# Predictions of a model fitted to DFT for materials that may not exist

Calculations on the tetragonal BaTe3 (001)/cubic InP (110) heterojunction, lattice match 2 with ML-r2SCAN+rVV10 with HSE06 band edges yield a valence offset (film less substrate) of -0.22 eV.